Machine-learning estimates, not calculations

{"formula": "I-42d CuInS2(110) on F-43m ScAuSn(110)", "xc": "surrogate r2SCAN+rVV10", "work of interfacial separation [J/m²]": 1.5}